Learned estimates of DFT results

We ran ML-HSE06 hybrid DFT on the orthorhombic YNaSn(100) surface (space group Pnma) (from the bulk band edges) and found that its IP is 2.52 eV.
When monoclinic LiAc₂AgGe₃O₁₀ (space group P2₁) is calculated with ML-r2SCAN meta-GGA, the enthalpy of formation is -2.35 eV per atom.